Formula  Symmetry  Theory  Remark  Result
CuBa3Sb2O9 (010)  Cmc2_1  ML-r2SCAN  -  specific surface energy 0.79 J m-2
thulium nitride (100) [Fm-3m]/zinc oxide (11-20) [P6_3mc] heterojunction  -  ML-r2SCAN+rVV10 with HSE06 band edges  4f levels left out  valence band discontinuity ΔEv (positive if higher in the film) 1.96 eV
Cs4ZnAs2Se8  C2/c  ML-r2SCAN+rVV10  -  CBM effective mass 1.35 mₑ
RbPrSe2(10-14) [R-3m]/hafnium disulfide (0001) [P-3m1]  -  ML-r2SCAN+rVV10  this method failed a lab check  W_sep 0.32 J m-2